Cd4Te3S (Pmm2), interstitial Fe, in the growth that favours it most; ML-r2SCAN+rVV10 with HSE06 band edges (remark: further charges may be stable); formation energy with Fermi level in mid gap: 1.69 eV
Gd3CdAlS7 (P63, no. 173); ML-r²SCAN; shear modulus: 32.5 GPa
Ca12H16Cd5Cl2N28O2 (P-1, no. 2); ML-HSE; predicted band gap: 3.18 eV
Ga7AlSb8 (F-43m), Sn on Sb's site; ML-r2SCAN+rVV10 with HSE06 band edges (remark: further charges may be stable); transition level above valence band (0/-1): 0.00 eV
Sc2NbCrC3 (Cmcm, no. 63); ML-r²SCAN (remark: without LO-TO splitting); top optical phonon: 755 cm-1
Ca2Si4Ge2Pd3Pt4 (R3m); ML-r²SCAN; energy of formation: -0.78 eV/atom
MoB/GaN(10-10) metal-semiconductor junction; ML-r2SCAN with HSE06 band edges (remark: this method failed a lab check); electron barrier: 0.93 eV
SrSb2Te4 (P21/m), neutral Te vacancy, Te-rich; ML-r²SCAN; defect formation energy: 1.22 eV
junction between La0.5Y0.5Al0.5In0.5O3 and AgNbO3, coherently strained to (001)-oriented KNbO3; an ML model of a dielectric-dependent hybrid + SOC (remark: this method failed a lab check); hole barrier from the first layer into the second: -1.01 eV
LaScO3(001) covered by CuZn(110); ML-r2SCAN+rVV10 with HSE06 band edges; electron barrier: 2.51 eV
Sr3TbRhO6 (R-3c); ML-r²SCAN; energy of formation: -2.82 eV/atom
junction between In0.3125Ga0.6875As0.125Sb0.875 and GaSb, coherently strained to (001)-oriented GaSb; ML-HSE06 + SOC (remark: this method failed a lab check); hole barrier from the first layer into the second: 0.02 eV